amorphous Ge₁₃S₈₇ (at.%) / ML-r2SCAN+D3 (remark: a learned potential made the glass) / E_form -0.06 eV per atom
Sc contact on InGaAs₂(001) / ML-r²SCAN / interfacial energy -3.06 J m-2
AlV₂FeO₈ (aluminum vanadium iron oxide) in Fd3̄m / ML-r2SCANh / electronic contribution to the dielectric constant 4.42
C14H15Nb3O3 in P-1 / ML-r2SCAN+rVV10 / me* 10.8 m0
MnCuSn intermetallic in F4̄3m, (110) face / ML-r²SCAN / vacuum work function 4.46 eV
SrLaSbS in R3m, vacancy on the Sr sublattice, in the growth environment that most promotes this defect / ML-r2SCAN+rVV10 with HSE06 band edges (remark: further charges may be stable) / midgap formation energy 2.02 eV
amorphous GeO₂–WO₃–Ta₂O₅–Nb₂O₅ (51.8 mol% GeO₂, 27.7 mol% WO₃, 10.8 mol% Ta₂O₅, 9.6 mol% Nb₂O₅) / ML-r2SCAN+rVV10 (remark: a learned potential made the glass) / mass density 4.80 g/cm^3
amorphous HfO₂–CaO (83 mol% HfO₂, 17 mol% CaO) / ML-r2SCAN+rVV10 (remark: a learned potential made the glass) / elastic modulus 134 GPa
ML GeSe/Rh(111) / ML-r2SCAN+rVV10 with HSE06 band edges (remark: this method failed a lab check) / Schottky barrier Φn 0.79 eV
LaY₇O₁₂ (lanthanum yttrium oxide) in I2₁2₁2₁ / ML-HSE06 / estimated Eg 5.46 eV
amorphous SiO₂/HfO₂ with a mixed-oxide dipole layer (75% Po, 25% Tb) / ML-r²SCAN (remark: a learned potential made the glass; this method failed a lab check; the HfO2 is largely crystalline) / Vth change -0.786 V
ruthenium in P6₃/mmc, dilute limit of Sn doping / ML-r²SCAN / solution energy referenced to the solute's elemental chemical potential 0.83 eV